Output of a DFT surrogate.

Task: estimate the ML-r2SCAN meta-GGA result for Al35.8Ti3.5O60.7 glass (remark: a learned potential made the glass).
Answer: static dielectric constant ε_0 9.7